ML-r2SCAN+rVV10 with HSE06 band edges predicts that silica(101) (I-42d) with a B27-TiB(101) overlayer (remark: this method failed a lab check) has an Ec − EF at the interface of 2.59 eV.
ML-r2SCAN+rVV10 with HSE06 band edges predicts that cubic beryllium selenide (110) with a cubic Co2MnSi(110) overlayer, lattice match 2 (remark: this method failed a lab check) has an Ec − EF at the interface of 1.27 eV.
ML-r2SCAN+rVV10 with HSE06 band edges predicts that tetragonal zinc gallium selenide (100) with a trigonal tantalum hemicarbide (0001) overlayer (remark: this method failed a lab check) has an Ec − EF at the interface of 1.37 eV.
ML-r2SCAN+rVV10 with HSE06 band edges gives hexagonal molybdenum diselenide (0001) with a cubic SrHg(100) overlayer (remark: this method failed a lab check) an Ec − EF at the interface of 0.41 eV.
ML-r2SCAN+rVV10 with HSE06 band edges gives tetragonal RuIn3(101) with a cubic CoGa(110) overlayer (remark: this method failed a lab check) an Ec − EF at the interface of 0.19 eV.
ML-r2SCAN+rVV10 with HSE06 band edges gives cubic SiGe(110) with an orthorhombic YGe(010) overlayer (remark: this method failed a lab check) an Ec − EF at the interface of 1.00 eV.
ML-r2SCAN+rVV10 with HSE06 band edges predicts that tetragonal manganese(II) fluoride (100) with a bcc tantalum(110) overlayer (remark: this method failed a lab check) has an Ec − EF at the interface of 2.32 eV.
ML-r2SCAN+rVV10 with HSE06 band edges predicts that Im-3m Mo(110) on P3121 Se(10-10) (remark: this method failed a lab check) has an Ec − EF at the interface of 1.20 eV.
ML-r2SCAN+rVV10 with HSE06 band edges predicts that rhombohedral Y6WO12(11-20) with a tetragonal NbPd3(001) overlayer (remark: this method failed a lab check) has an Ec − EF at the interface of 0.68 eV.
ML-r2SCAN+rVV10 with HSE06 band edges predicts that Fm-3m Pt(100) on Cmc21 Sr2Nb2O7(010) (remark: this method failed a lab check) has an Ec − EF at the interface of 0.41 eV.
ML-r2SCAN+rVV10 with HSE06 band edges predicts that tetragonal Ca3BN3(110) with an orthorhombic chromium monoboride (021) overlayer (remark: this method failed a lab check) has an Ec − EF at the interface of 0.17 eV.
ML-r2SCAN+rVV10 with HSE06 band edges predicts that tetragonal platinum(II) sulfide (101) with a CsCl-type YbIn(110) overlayer (remark: this method failed a lab check) has an Ec − EF at the interface of 0.62 eV.